Within ML-r2SCAN with hybrid band edges, 1L WSe2 covered by Al0.6Sn0.4O1.24N0.31 (remark: a learned potential made the glass; this method failed a lab check) is found to have an electron tunneling barrier of -0.5 eV.
Within ML-r2SCAN with hybrid band edges, amorphous Be0.5Zr0.5O0.91N0.39 on Si (remark: a learned potential made the glass; this method failed a lab check) is found to have an electron tunneling barrier of 1.0 eV.
Within ML-r2SCAN with hybrid band edges, GaN covered by Ti0.8Er0.2O1.63N0.18 (remark: a learned potential made the glass; this method failed a lab check; 4f levels left out) is found to have an electron tunneling barrier of 0.5 eV.
Si covered by Nb2Zr2O9 was studied in ML-r2SCAN with hybrid band edges (remark: a learned potential made the glass; this method failed a lab check), where its electron tunneling barrier equals 0.4 eV.